Estimates for ideal, clean interfaces

Within ML-r²SCAN+rVV10, hexagonal Mo₂GaC (0001)/trigonal CaO₂H₂ (0001) (remark: this method failed a lab check: work of separation) is found to have a separation work of 0.74 J/m². Al(001) on SrMoO3(110) (cubic perovskite structure) was studied in ML-r²SCAN+rVV10 (remark: this method has passed no lab check, and failed one on pairs that react), where its ideal work of separation (W_sep) equals 1.96 J/m².